Surrogate-model predictions

- α-Al2O3 (R-3c, #167), Li_Al–Ca_Al: ML-estimated HSE06 pairing energy (isolated defects minus complex) for (Ca_Al–Li_Al)′′ from Ca_Al′ + Li_Al′ 0.25 eV
- HfSiO4 (I41/amd), As on Si's site next to a vacancy of Hf: surrogate HSE06 pairing energy (isolated defects minus complex) for (As_Si–V_Hf)^{•} from As_Si^{•} + V_Hf^{×} 0.53 eV
- β-Ga2O3, Mo_Ga–Br_O: ML-estimated HSE06 pairing energy (isolated defects minus complex) for (Br_O–Mo_Ga)^{•} from Br_O^{•} + Mo_Ga^{×} 0.06 eV
- diamond cubic Si (Fd-3m), interstitial Fe next to interstitial Si: surrogate HSE06 pairing energy (isolated defects minus complex) for (Fe_i–Si_i)′ from Fe_i^{×} + Si_i′ 1.55 eV
- monoclinic HfO2, Nb_Hf–As_Hf: ML-estimated HSE06 pairing energy (isolated defects minus complex) for (As_Hf–Nb_Hf)′′′′ from As_Hf′′′ + Nb_Hf′ -0.27 eV
- ZrSiO4 (I41/amd), Ca on Si's site next to Mn on Zr's site: estimated HSE06 pairing energy (isolated defects minus complex) for neutral pair from neutral constituents 1.15 eV
- zinc-blende GaSb (F-43m, #216), Cl_i–Be_Ga: ML-predicted HSE06 pairing energy (isolated defects minus complex) for Fermi energy at the valence band edge 0.53 eV
- c-BN, Sn_B–P_N: ML-estimated HSE06 pairing energy (isolated defects minus complex) for (P_N–Sn_B)^{•} from P_N^{×} + Sn_B^{•} -0.4 eV
- 4H-SiC (P63mc), Au on C's site next to O on C's site: ML-estimated HSE06 pairing energy (isolated defects minus complex) for (Au_C–O_C)^{••} from Au_C^{×} + O_C^{••} 0.92 eV
- HfZrO4 (Pc), Cd on Zr's site next to Si on Zr's site, an ordered alloy: ML-predicted HSE06 pairing energy (isolated defects minus complex) for (Cd_Zr–Si_Zr)^{•} from Cd_Zr^{×} + Si_Zr^{•} 0.81 eV
- monoclinic ZrO2 (P21/c, #14), Na_i–Cl_O: ML-estimated HSE06 pairing energy (isolated defects minus complex) for neutral pair from neutral constituents 0.55 eV
- CaF2 (Fm-3m, #225), N_i–C_Ca: estimated HSE06 pairing energy (isolated defects minus complex) for neutral pair from neutral constituents 3.29 eV
- InGaZnO4 (P2/m), F on O's site next to Na on In's site, an ordered alloy: ML-HSE06 pairing energy (isolated defects minus complex) for neutral pair from neutral constituents 3.31 eV
- wurtzite AlN (P63mc, #186), Se_N–As_N: ML-HSE06 pairing energy (isolated defects minus complex) for (As_N–Se_N)^{•••} from As_N^{••} + Se_N^{•} -0.4 eV
- wurtzite GaN (P63mc, #186), Ni_i–H_i: ML-estimated HSE06 pairing energy (isolated defects minus complex) for (H_i–Ni_i)^{•••} from H_i^{•} + Ni_i^{••} -0.9 eV
- rhombohedral LaAlO3 (R-3c, #167), Zn_Al–Ca_La: ML-estimated HSE06 pairing energy (isolated defects minus complex) for (Ca_La–Zn_Al)′ from Ca_La′ + Zn_Al^{×} 0.1 eV
- zinc-blende SiGe, Fe_i–P_Ge, atomically ordered alloy: surrogate HSE06 pairing energy (isolated defects minus complex) for Fermi energy at mid-gap 0.08 eV
- 2H-MoS2 (P63/mmc, #194), Ta_Mo–Al_Mo: estimated HSE06 pairing energy (isolated defects minus complex) for (Al_Mo–Ta_Mo)′ from Al_Mo′ + Ta_Mo′ + h⁺ -0.12 eV
- cubic Y2O3, Sn_Y–N_O: ML-estimated HSE06 pairing energy (isolated defects minus complex) for neutral pair from neutral constituents 3.19 eV
- bixbyite In2O3, W_In–I_O: surrogate HSE06 pairing energy (isolated defects minus complex) for (I_O–W_In)^{••••} from I_O^{•} + W_In^{•••} -1.19 eV
- MgO (Fm-3m), Y on Mg's site next to Y on Mg's site: estimated HSE06 pairing energy (isolated defects minus complex) for (Y_Mg–Y_Mg)′ from Y_Mg^{×} + Y_Mg^{×} + e⁻ 0.81 eV
- 2H-WSe2, Sc_W–Mo_W: ML-predicted HSE06 pairing energy (isolated defects minus complex) for Fermi energy at mid-gap -0.12 eV
- zinc-blende GaAs, Sn_Ga–As_Ga: estimated HSE06 pairing energy (isolated defects minus complex) for (As_Ga–Sn_Ga)^{•} from As_Ga^{×} + Sn_Ga^{•} 0.11 eV